Source of all values: a machine-learned model estimating the named method's output, not calculations or measurements. Some random noise has been added.

In ML-predicted HSE06, the binding energy (positive if they attract) (between neutral defects) associated with Ge-site Nb adjacent to Al in an interstitial position (Nb_{Ge}–Al_{i}) in zinc-blende SiGe (F-43m, no. 216, compositionally ordered alloy) is 3.4 eV.
Applied to the complex formed by an interstitial Ag atom and an interstitial B atom (Ag<sub>i</sub>–B<sub>i</sub>) in diamond cubic Si, ML-predicted HSE06 gives the pairing energy (neutral pair from neutral constituents, > 0 is attractive) as about 1.20 eV.
We report the ML-predicted HSE06 total binding energy (fully separated minus clustered, neutral charge states throughout) for a vacancy decorated with one In and three Ga on adjacent substitutional sites in diamond cubic silicon (Fd-3m) as 5.5 eV.
For a vacancy with one B and three Zn on neighbouring lattice sites in α-germanium (remark: all defects neutral), the total vacancy-dopant binding energy expected from ML-predicted HSE06 is 3.0 eV.
